Ba₆ZrSe₈ (space group #225), (210) surface plane; ML-r2SCAN; surface energy per unit area: 0.49 J m⁻²
TaPt (space group #123), (100) surface plane; ML-r2SCAN; surface energy per unit area: 2.80 J m⁻²
Nb₂FeSi₂ (space group #12), (311̄) surface plane; ML-r2SCAN; surface energy per unit area: 2.28 J m⁻²
C₇H₈N₂O (space group #4), (001) surface plane; ML-r2SCAN+rVV10; surface energy per unit area: 0.13 J m⁻²